Neural-network predictions for real and hypothetical materials (not calculations)

With ML-DFT-r2SCAN, we obtain for rhombohedral Hf2NPb (space group R-3m) an electron-phonon resistivity at 300 K of 23.0 uOhm cm.
Calculations on a (110) slab of orthorhombic YTi3 (space group Pmma) with ML-DFT-r2SCAN yield a work function of 3.19 eV.
With ML-DFT-r2SCAN, we obtain for BaZr on amorphous ZrO2 (remark: a learned potential made the glass; this method failed a lab check) a gate electrode EWF of 3.56 eV.
With ML-r2SCAN+rVV10, we obtain for the monolayer GaS/Pt(110) interface an unrelaxed separation energy per unit area of 1.27 J/m².
Calculations on tetragonal GaZn2Mg (space group P4/mmm) with ML-DFT-r2SCAN yield a ħω_p of 9.71 eV.
With ML-DFT-r2SCAN, we obtain for orthorhombic Sn2PdSr (space group Cmcm) a rigidity modulus of 24.7 GPa.
With ML-DFT-r2SCAN, we obtain for the (010) surface of Dy3Pd2Ga3 (space group Cmcm) a surface energy of 1.07 J/m².
With ML-r2SCAN with HSE06 band edges, we obtain for a N substitutional on O in foordite Nb2SnO6 (remark: further charges may be stable) a trap level E_t − E_v (0/−1) of 0.43 eV.
Calculations on triclinic PdPo7O16 (space group P-1) with ML-r2SCAN+U yield an ε_inf of 6.85.
With ML-r2SCAN with HSE06 band edges, we obtain for an O-on-Br antisite defect in orthorhombic BiCaO2Br (space group Cmcm) (in the growth that favours it most) (remark: further charges may be stable) a defect formation energy with E_F halfway between the VBM and CBM of 1.38 eV.
With ML-r2SCAN with HSE06 band edges, we obtain for the interface between TaB and InP(110) (remark: this method failed a lab check) an n-type SBH of 0.33 eV.
Calculations on Na3Y2ScS6 (space group C2/m) with ML-DFT-HSE06 yield an estimated band gap of 3.11 eV.
Calculations on a (11-21) slab of hexagonal GeNiIn (space group P-62m) with ML-DFT-r2SCAN yield a ΔE_CO* (r2SCAN) of -1.48 eV.
With ML-DFT-r2SCAN, we obtain for amorphous Si69Ta18Y13 oxide (remark: a learned potential made the glass) an estimated energy gap including band tails of 4.11 eV.
With ML-DFT-r2SCAN, we obtain for the (1110) surface of La2ZrMoAs2O11 (space group I-4m2) a surface energy of 0.59 J/m².
With ML-HSE06 + spin-orbit coupling, we obtain for cubic ordered Cd0.5Hg0.5Te (space group P-43m) an electron band mass of 0.050 m_0.
With ML-DFT-r2SCAN, we obtain for Al3TlIn2CuAgS10 (space group Imm2) a static dielectric constant κ of 12.5.
Calculations on the interface between Zr3Au and AlGaN2(000-1) with ML-r2SCAN with HSE06 band edges (remark: this method failed a lab check) yield an n-type SBH of 1.24 eV.
Calculations on orthorhombic Pd4In9Y3SrBa4 (space group Fmm2) with ML-DFT-r2SCAN yield a rigidity modulus of 20.2 GPa.
With ML-r2SCAN+rVV10, we obtain for orthorhombic CaN2H14B2 (space group Pbcn) an electron band mass of 0.90 m_0.
Calculations on tetragonal Ga2W3 (space group I4/mmm) with ML-DFT-r2SCAN yield an estimated band gap of 0.00 eV.
Calculations on Fe2TcTl (space group I4/mmm) with ML-DFT-r2SCAN yield an estimated band gap of 0.00 eV.
Calculations on orthorhombic SnZnRb2 (space group Cmcm) with ML-DFT-r2SCAN yield an incompressibility of 13.4 GPa.
With ML-DFT-HSE06, we obtain for a P substitutional on Si in wurtzite-stannite HgCu2SiS4 (remark: further charges may be stable) a trap level E_t − E_v (+1/0) of 1.58 eV.
Calculations on trigonal AuTiP (space group P3m1) with ML-r2SCAN+rVV10 yield a ħω_p of 2.54 eV.
Calculations on Bi24Ga7AlO48 (space group Cm) with ML-DFT-HSE06 yield an estimated band gap of 3.42 eV.
With ML-r2SCAN with HSE06 band edges, we obtain for W on AlN(10-10) (remark: this method failed a lab check) an n-type SBH of 2.67 eV.
Calculations on a neutral Mo vacancy in monoclinic MoLaCa2O5N (space group P21) (Mo-rich) with ML-DFT-r2SCAN yield an energy of formation of 10.96 eV.
Calculations on monoclinic BeSc4I5 (space group C2/m) with ML-r2SCAN+rVV10 yield a ΔH_f of -1.03 eV/atom.
Calculations on the SnBi2Se4 homobilayer with ML-r2SCAN+rVV10 (remark: this method failed a lab check) yield a work of separation W_sep of 0.297 J/m².
Calculations on a (110) slab of cubic BiMnCsTeO6 (space group F-43m) with ML-DFT-r2SCAN yield an IP of 4.43 eV.
With an ML model of the study of a defect (r2SCAN+rVV10, against HSE06's band edges), we obtain for a Mg substitutional on In in rhombohedral InCdPSe (space group R3m) (remark: further charges may be stable) a ΔE_f of the defect at midgap under optimal growth conditions for its formation of 1.07 eV.